| Formula | Symmetry | System | Theory | Remark | Result |
|---|---|---|---|---|---|
| Rb2CrGaO4 | R-3m | - | ML-DFT (r2SCAN) | without LO-TO splitting | highest zone-center phonon frequency 642 cm⁻¹ |
| Pd(001)/paratellurite-structured TeO2(101) stack | - | - | ML-r2SCAN+rVV10 with HSE06 band edges | - | electron barrier 1.94 eV |
| BaCuTaTe4 | I222 | - | ML-r2SCAN+rVV10 | - | bulk modulus 22.7 GPa |
| Ag7P10I | P-62m | - | ML-DFT (r2SCAN) | - | estimated band gap 0.77 eV |
| Ga2Te5 (010) surface | Cc | from the bulk band edges | ML-r2SCAN+rVV10 | - | ionization potential 5.10 eV |
| LuNiRu (011) surface | Imma | - | ML-RPBE | - | adsorption energy of H by RPBE -0.70 eV |
| Al2AuO4 | C2/c | at a temperature of 300 K | ML-r2SCAN+U | - | isotopically pure lattice thermal conductivity 13.3 W/(m K) |
| NaNbO3/Sr0.5Pb0.5Hf0.75Ti0.25O3 heterojunction on NdScO3(001) | - | - | an ML model of a dielectric-dependent hybrid + spin-orbit coupling | this method failed a lab check | hole barrier from the first layer into the second -0.79 eV |
| Li6Mg3Cd15Ag27Sn | P4/mmm | - | ML-DFT (r2SCAN) | - | estimated band gap 0.00 eV |
| tetragonal MnIr(110) contact to monoclinic Lu2WO6(001), fit 3 | - | - | ML-r2SCAN+rVV10 with HSE06 band edges | this method failed a lab check | electron barrier 1.25 eV |
| SrTeO3 | Cmcm | at a temperature of 300 K | ML-r2SCAN+U | - | isotopically pure lattice thermal conductivity 3.05 W/(m K) |
| wolframite-type GaNbO4 (11-1) surface | - | from the bulk band edges | ML-DFT (r2SCAN) | - | ionization potential 7.85 eV |
| K0.5Ag0.5Ta0.75Nb0.25O3/Sr0.5Ba0.5TiO3 heterojunction on SrTiO3(001) | - | - | an ML model of a dielectric-dependent hybrid + spin-orbit coupling | this method failed a lab check | electron barrier from the first layer into the second 0.09 eV |
| KRb3Ag8Br12 | P-3m1 | - | ML-DFT (r2SCAN) | - | estimated band gap 1.86 eV |
| CaAl2Se4 (011) surface | Cccm | - | ML-RPBE | - | adsorption energy of N by RPBE 1.74 eV |
| LiThAu | P4/nmm | - | ML-DFT (r2SCAN) | - | formation energy -0.51 eV per atom |